Q: What does ML-DFT-r2SCAN give for Ir12Si16Ga3 (Fm-3m)?
A: The magnetisation is 0.019 T.